Learned estimates of DFT results (not calculations)

crystal; space group; system; method; remark; result
ordered Sc₀.₈Al₀.₂N; Pmn2₁; -; ML-DFT (r2SCAN); without LO-TO splitting; highest Γ-point phonon frequency 737 cm⁻¹
HfO₂(110) [Fm-3m]/RbHoSe₂(0001) [R-3m] heterojunction, coincidence cell 2; -; -; ML-r2SCAN+rVV10 with HSE06 band edges; 4f levels left out; valence-band offset (HfO₂ minus RbHoSe₂) -4.60 eV
Ca₁₂Th₆Ta₁₄Po₃N₃₄; I-4m2; (116)-oriented surface; ML-RPBE; -; RPBE ΔE_ads(*C) 2.68 eV
Sr₃P₂O₈(0001) [R-3m]/CaSc₂O₄(100) [Pnma] heterojunction; -; -; ML-r2SCAN+rVV10 with HSE06 band edges; -; valence-band offset (Sr₃P₂O₈ minus CaSc₂O₄) -0.98 eV
Cs₃HTe; Pm-3m; -; ML-r2SCAN+rVV10; -; formation energy per atom -0.89 eV/atom
NiP2O6; C2/m; (20-1) surface, from the bulk band edges; ML-DFT (r2SCAN); -; ionisation energy 9.58 eV
Ba3Rh2WO9; P63/mmc; -; ML-hybrid DFT (HSE06); without LO-TO splitting; highest Γ-point phonon frequency 834 cm⁻¹
a-Sn₀.₇₄W₀.₂₆Ox; -; -; ML-r2SCAN+rVV10; a learned potential made the glass; mass density (ρ) 6.49 g/cm^3
Ni₃BIO₈; R-3m; missing O atom; ML-r2SCAN with HSE06 band edges; further charges may be stable; E(0/-1) - E_VBM 2.69 eV
K9Na2Ag4Cl15; Immm; -; ML-r2SCAN+rVV10; -; formation energy per atom -1.83 eV/atom
junction between AlSb and AlAsSb (Sb fraction 0.5) on a (110) InAs substrate; -; -; ML-HSE06+SOC; this method failed a lab check; conduction-band offset (AlAs₀.₅Sb₀.₅ minus AlSb) -0.17 eV
junction between Al₀.₉₃₇₅Ga₀.₀₆₂₅As₀.₃₁₂₅P₀.₆₈₇₅ and InGaAs (In fraction 0.6875) on a (001) InP substrate; -; -; ML-HSE06+SOC; this method failed a lab check; conduction-band offset (In₀.₆₈₇₅Ga₀.₃₁₂₅As minus Al₀.₉₃₇₅Ga₀.₀₆₂₅As₀.₃₁₂₅P₀.₆₈₇₅) -0.46 eV
crystalline HfVN2 on amorphous HfSiO4 with 7 O/nm² between them; -; -; ML-DFT (r2SCAN); a learned potential made the glass; unrelaxed work of separation 2.91 J/m²
MoNi4 on 4H-SiC(0001); -; -; ML-DFT (r2SCAN); -; interfacial energy σ 1.20 J/m²
Ca₆Na₂As₂Se₅; P2₁/c; -; ML-DFT (r2SCAN); -; r2SCAN electronic dielectric constant 5.97
junction between MgSe and AlAsSb (Sb fraction 0.5) on a (001) InP substrate; -; -; ML-HSE06+SOC; this method failed a lab check; conduction-band offset (AlAs₀.₅Sb₀.₅ minus MgSe) 0.10 eV
La2SrZrO6; P21/c; -; ML-DFT (r2SCAN); -; shear modulus μ 57 GPa
wurtzite-derived Zn₃MoN₄; -; antisite N on the Zn sublattice; ML-r2SCAN with HSE06 band edges; further charges may be stable; E(0/-1) - E_VBM 1.66 eV
BaLa4Si3O13; P-3; (11-20) surface, from the bulk band edges; ML-DFT (r2SCAN); -; ionisation energy 5.97 eV
amorphous Zr–Cu alloy (78 at.% Zr and 22 at.% Cu); -; -; ML-DFT (r2SCAN); a learned potential made the glass; formation energy 0.04 eV/atom
Si19Te8; R3c; Sb on Te's site; an ML model of the study of a defect (r2SCAN, against HSE06's band edges); further charges may be stable; defect formation energy for a midgap Fermi level, minimized over the allowed atomic chemical potentials 0.51 eV
lithium gold germanide Li₃Au₂Ge₂; R-3m; (0001)-oriented surface; ML-RPBE; -; RPBE ΔE_ads(*Cl) -1.45 eV
CaZn2Ga2O7·H2O; Aea2; -; ML-hybrid DFT (HSE06); -; predicted E_g 4.23 eV
Si0.5Ge0.5/Si0.25Ge0.75 on Ge(001); -; -; ML-HSE06+SOC; this method failed a lab check; conduction-band offset (Si₀.₂₅Ge₀.₇₅ minus Si₀.₅Ge₀.₅) 0.26 eV